Rough figures, taken from calculations and perturbed at random.

We report the approximate HSE06 E_bind for neutral defects (energy released on pairing) for a defect pair of a substitutional N impurity at the O site and a substitutional Ti impurity at the In site in bixbyite In₂O₃ (Ia-3) as 1.49 eV.
If approximate HSE06 is used for Ag on Cd's site next to interstitial H in zinc-blende CdTe (F-43m), the resulting E_bind for neutral defects (energy released on pairing) is about 2.1 eV.
The table lists the approximate HSE06 E_bind for neutral defects (energy released on pairing) for P on Si's site next to vanadium (V, which isn't a vacancy) on Si's site in 4H-SiC (P63mc) as 1.8 eV.
Question: For a defect pair of a substitutional Mg impurity at the Al site and a substitutional Ti impurity at the Al site in alpha-Al₂O₃, what is the E_bind for neutral defects (energy released on pairing) in approximate HSE06? Answer: 3.76 eV.
